Estimates from a network trained on simulations for materials that may not exist (not calculations).

ML-r2SCAN+rVV10 predicts that the lanthanum bismuth antimonide La5BiSb4 (Amm2) has a formation energy per atom of -1.45 eV per atom.
ML-r2SCAN+rVV10 predicts that the scandium titanium tin oxide Sc2TiSnO6 (P-3c1) has a formation energy per atom of -3.14 eV per atom.
ML-r2SCAN gives the hafnium zirconium iron phosphide HfZr2Fe4P4 (Pm) a formation energy per atom of -0.89 eV per atom.
ML-r2SCAN gives the K-Rh-Zn-Ag compound K4Rh2ZnAg (R-3m) a formation energy per atom of 0.12 eV per atom.
ML-r2SCAN predicts that O6PdSe2 (Pa-3) has a formation energy per atom of -0.62 eV per atom.
ML-r2SCAN gives the Fe-Ir-Pd compound Fe2Ir5Pd5 (C2/m) a formation energy per atom of -0.01 eV per atom.
ML-r2SCAN predicts that the Hf-Zr-Ni compound Hf3Zr2Ni18 (I-43m) has a formation energy per atom of -0.41 eV per atom.
ML-r2SCAN predicts that KMn5Ge3 (I4/mmm) has a formation energy per atom of -0.17 eV per atom.
ML-r2SCAN predicts that the V-Tc-Zn compound VTc4Zn3 (I4/mcm) has a formation energy per atom of -0.06 eV per atom.
ML-r2SCAN gives HK5Mo3O12 (P-1) a formation energy per atom of -2.19 eV per atom.
ML-r2SCAN+rVV10 gives GaAl2Se3 (P-31m) a formation energy per atom of -0.78 eV per atom.
ML-r2SCAN gives GePtTe (P2_13) a formation energy per atom of -0.49 eV per atom.